These calculated values have been blurred a little, so none is exact

crystal	case	theory	remark	result
monoclinic HfO2	nearest-neighbor pair of Zr at a Hf site and C on the O site	approximate HSE06	-	binding energy of the complex formed via C_O(-2) + Zr_Hf(0) → C_O–Zr_Hf(-2) 0.15 eV
w-AlN	nearest-neighbor pair of a vacant Al site and Ca replacing an Al atom	approximate HSE06	the host may rearrange around Ca_Al–v_Al(-1); Ca_Al–v_Al can rearrange into a lower defect	(-1/-2) level measured from the valence band maximum 2.76 eV
4H-SiC	Ge on Si's site next to O on C's site	approximate HSE06	-	complex binding energy with E_F at mid-gap -0.12 eV
wurtzite GaN	substitutional F on the N sublattice next to a Ge atom occupying a Ga site	approximate HSE06	-	pair binding energy at total charge +1 0.91 eV